1. Cr16In3N12 (P-1): ML-DFT-PBEsol bulk modulus 232 GPa
2. Rb3Cd2SnF9 (P-3m1): ML-DFT-r2SCAN bulk modulus 57 GPa